Compound  Theory  Remark  E [GPa]
amorphous Fe17Co54B29  ML-r2SCAN  a learned potential made the glass; the modulus is about 15% above a fully relaxed glass's  199
Y–As–Se glass (56 at.% Y, 7 at.% As and 37 at.% Se)  ML-r²SCAN+rVV10  a learned potential made the glass  63